# Output of a DFT surrogate for materials that may not exist (not calculations)

Calculations on FeSb2 (Pnnm) with ML-r2SCAN (remark: without LO-TO splitting) yield a highest phonon wavenumber at q = 0 (without LO–TO splitting) of 260 cm⁻¹.
Calculations on Pb9SiO11 (C2) with ML-r2SCAN and r2SCAN+rVV10 yield an electronic part of the relative permittivity (ε_el) of 5.36.
Calculations on a single manganese impurity atom in Ti (P63/mmc) with ML-r2SCAN yield a solution enthalpy referenced to the pure solute element of 0.12 eV.
With ML-r2SCAN, we obtain for Al alloyed with In (T = 650 K) a free energy of solute segregation to grain boundaries of -0.50 eV.
With ML-r2SCAN+rVV10, we obtain for Be(OH)2 (P-3m1) a bulk modulus B_0 of 63 GPa.
Calculations on cubic RuTe2(110) covered by tetragonal TaO2(100), lattice match 2 with ML-r2SCAN+rVV10 (remark: this method failed a lab check) yield a W_sep of 0.88 J/m².
With ML-r2SCAN+rVV10, we obtain for CuAu(101) deposited on quartz-structured SiO2(0001) (remark: this method failed a lab check) a W_sep of 0.33 J/m².
With ML-HSE06 + spin-orbit coupling, we obtain for the Al0.875Ga0.125As0.3125Sb0.6875/GaAsSb (93.75% Sb) heterojunction grown on GaSb(001) (remark: this method failed a lab check) a valence band offset (Al0.875Ga0.125As0.3125Sb0.6875 relative to GaAs0.0625Sb0.9375) of -0.47 eV.